Surrogate-model predictions

- WSi₂(001) [I4/mmm] grown on SrS₂(100) [I4/mcm]: ML-r²SCAN+rVV10 (remark: this method failed a lab check: work of separation) separation work 1.29 J/m2
- Pb₂ZrTiO₆(110) [I4mm] [perovskite (100)] grown on Cu₃TaSe₄(100) [P4̄3m]: ML-r²SCAN+rVV10 separation work 0.93 J/m2
- Fm-3m Cu(110) on I4/mmm MoSi2(101): ML-r²SCAN+rVV10 separation work 3.27 J/m2
- P42/mnm RuO2(110) on P3m1 CuScS2(11-20): ML-r²SCAN+rVV10 (remark: this method failed a lab check: work of separation) separation work 1.86 J/m2
- Co₂Al₉(001) [P2₁/c] grown on Cu(110) [Fm3̄m]: ML-r²SCAN+rVV10 separation work 3.19 J/m2
- NbSe₃(101̄) [P2₁/m] grown on CuGaSe₂(101) [I4̄2d]: ML-r²SCAN+rVV10 (remark: this method failed a lab check: work of separation) separation work 0.33 J/m2
- P6/mmm HfB2(10-11) on P42/nmc ZrO2(100): ML-r²SCAN+rVV10 (remark: this method failed a lab check: work of separation) separation work 1.98 J/m2
- SiC₂N₄(110) [Pn3̄m] grown on Li₃Sb(110) [Fm3̄m]: ML-r²SCAN+rVV10 separation work 1.11 J/m2
- Y₂C₃(100) [I4̄3d] grown on CdP₂(100) [Pna2₁]: ML-r²SCAN+rVV10 (remark: this method failed a lab check: work of separation) separation work 1.32 J/m2
- Co₂Si(001) [Pnma] grown on Pt₆Si₅(001) [P2₁/m]: ML-r²SCAN+rVV10 separation work 3.62 J/m2
- Fdd2 PtF4(010) on Fm-3m KF(100): ML-r²SCAN+rVV10 separation work 0.3 J/m2
- V₂GaC(0001) [P6₃/mmc] grown on TaN(101̄1) [P6̄2m]: ML-r²SCAN+rVV10 separation work 4.36 J/m2
- RuAl(110) [Pm3̄m] grown on Ba₂HfS₄(110) [I4/mmm]: ML-r²SCAN+rVV10 (remark: this method failed a lab check: work of separation) separation work 1.6 J/m2
- In(101) on N-terminated Ti₃AlN(111): ML-r²SCAN+rVV10 (remark: this method has passed no lab check, and failed one on pairs that react) ideal work of separation (W_sep) 1.52 J/m2
- R-3m As(0001) on Pm-3m NbRh3(100): ML-r²SCAN+rVV10 separation work 2.56 J/m2
- CaAg(010) [Cmcm] grown on TiO₂(100) [P4₂/mnm]: ML-r²SCAN+rVV10 (remark: this method failed a lab check: work of separation) separation work 1.59 J/m2
- CuAlO₂(011̄2) [R3̄m] grown on SrHfO₃(001) [Pnma]: ML-r²SCAN+rVV10 separation work 1.65 J/m2
- NbAs(001) [I4₁md] grown on Ti₃InN(110) [Pm3̄m]: ML-r²SCAN+rVV10 separation work 4.16 J/m2
- Fm-3m LiBr(100) on Fm-3m RbBr(100): ML-r²SCAN+rVV10 separation work 0.2 J/m2
- AgMg(110) on Ni2B(101) (CuAl2 structure): ML-r²SCAN+rVV10 (remark: this method has passed no lab check, and failed one on pairs that react) ideal work of separation (W_sep) 2.96 J/m2
- ZrGeTe₄(010) [Cmc2₁] grown on HfPdSn(110) [F4̄3m]: ML-r²SCAN+rVV10 separation work 1.19 J/m2
- Cr₂AlC(0001) [P6₃/mmc] grown on Zr₃GeO₈(101) [I4̄2m]: ML-r²SCAN+rVV10 (remark: this method failed a lab check: work of separation) separation work 2.55 J/m2
- AuZn(100) [Pm3̄m] grown on Si₃Ge(210) [P4̄m2] [diamond structure (310)]: ML-r²SCAN+rVV10 (remark: this method failed a lab check: work of separation) separation work 2.14 J/m2
- CaNb₂O₄(010) [Pbcm] grown on Ge(111) [Fd3̄m]: ML-r²SCAN+rVV10 separation work 1.32 J/m2